trigonal Zr4Te3P [P-3m1, no. 164] was studied in ML-r2SCAN, where its bare intraband plasma frequency ħω_p equals 2.63 eV.
Within ML-r2SCAN, monoclinic MgPd6Sb2 [C2/m, no. 12] is found to have a bare intraband plasma frequency ħω_p of 5.21 eV.
Within ML-r2SCAN, rhombohedral Sc4Ni2Pd [R-3m, no. 166] is found to have a bare intraband plasma frequency ħω_p of 3.69 eV.
Within ML-r2SCAN, orthorhombic Ti6NbPt5 [Cmmm, no. 65] is found to have a bare intraband plasma frequency ħω_p of 3.83 eV.
Nb2V4Ge7Pd16 [Fm-3m] was studied in ML-r2SCAN, where its bare intraband plasma frequency ħω_p equals 2.22 eV.
Within ML-r2SCAN, monoclinic Ge2Ag5 [C2/m, no. 12] is found to have a bare intraband plasma frequency ħω_p of 6.16 eV.
Within ML-r2SCAN, rhombohedral Sr4Al8As2Ir3Pd3 [R-3m, no. 166] is found to have a bare intraband plasma frequency ħω_p of 3.04 eV.
tetragonal MgTiGa5 [I-42m, no. 121] was studied in ML-r2SCAN, where its bare intraband plasma frequency ħω_p equals 4.68 eV.
cubic ScHfNiCu [Fm-3m, no. 225] was studied in ML-r2SCAN, where its bare intraband plasma frequency ħω_p equals 4.80 eV.
Within ML-r2SCAN, tetragonal TiAgNi6 [P4/mmm, no. 123] is found to have a bare intraband plasma frequency ħω_p of 3.86 eV.
monoclinic La2Ir2Ga [C2/c, no. 15] was studied in ML-r2SCAN, where its bare intraband plasma frequency ħω_p equals 2.20 eV.
Within ML-r2SCAN, monoclinic La3Cu2Zn4 [C2/m, no. 12] is found to have a bare intraband plasma frequency ħω_p of 4.01 eV.